Zn2Y2O5 in Pnma, no. 62, (010)-oriented surface | an ML model of the study of adsorption in HSE06 (starting from r2SCAN's structures) | E_ads of OH (HSE06) 1.2 eV
RhScC2 in P4/nmm, no. 129, (110)-oriented surface | an ML model of the study of adsorption in HSE06+D4 (starting from r2SCAN's structures) | ΔE_ads(NH3) at the HSE06-D4 level -1.2 eV
OsV15B16 in Pmm2, no. 25, (001)-oriented surface | ML-RPBE | N adsorption energy (RPBE) -1.9 eV
FeU2Te4 in C2/m, no. 12, (20-1)-oriented surface | ML-DFT (r2SCAN) | H adsorption energy (r2SCAN) 0.3 eV
La3H4Pd2Pt7 in C2221, (100) surface | ML-RPBE | adsorption energy of CH3 calculated with the RPBE functional 0.7 eV
Mg2GeO4 in I-42d, no. 122, (110)-oriented surface | ML-DFT (r2SCAN) | OH adsorption energy (r2SCAN) 1.0 eV
Zn3PdSc3Ge2 in P-62m, no. 189, (10-10)-oriented surface | ML-RPBE | H adsorption energy (RPBE) -0.6 eV
Os3Nb3C in Fd-3m, no. 227, (210)-oriented surface | ML-RPBE | H adsorption energy (RPBE) -0.8 eV
Sn4Co6B in P6_3/mmc, no. 194, (20-21)-oriented surface | ML-DFT (r2SCAN) | OH adsorption energy (r2SCAN) -0.7 eV
InHf3Si3 in C2/m, no. 12, (10-1)-oriented surface | ML-BEEF-vdW, on RPBE's structures | H adsorption energy (BEEF-vdW) -0.3 eV
AlAg4Mg3 in I4/mmm, no. 139, (301)-oriented surface | ML-DFT (r2SCAN) | NH3 adsorption energy (r2SCAN) -0.8 eV
Ce3TaO7 in Cmcm, (101) surface | an ML model of the study of adsorption in HSE06 (starting from r2SCAN's structures) | hydrogen adsorption energy calculated with the HSE06 hybrid functional -0.2 eV
Cu7SrO8 in Pmmn, no. 59, (108)-oriented surface | ML-RPBE | N adsorption energy (RPBE) 1.7 eV
Zr9PtO20 in I-4, no. 82, (211)-oriented surface | an ML model of the study of adsorption in HSE06+D4 (starting from r2SCAN's structures) | ΔE_ads(H2O) at the HSE06-D4 level -1.9 eV
Ni4Cd3Nb3Na3As7 in P4/mmm, no. 123, (103)-oriented surface | ML-RPBE | adsorption energy of CO calculated with the RPBE functional -1.4 eV
NbMo2Al in P4122, (110) surface | ML-RPBE | Cl adsorption energy (RPBE) -1.8 eV